Estimated by a model fitted to DFT

[ML-HSE] InGaZnO4 [P2/m], Be on Zn's site next to Sn on In's site, an ordered alloy (remark: shallow levels aren't counted): (2+/+) thermodynamic transition level above the valence band edge = 0.01 eV